Estimated by a model fitted to DFT

- GaAs(110)/Bi2Al4O9(010) interface: ML-r2SCAN+rVV10 ideal work of separation 0.5 J/m^2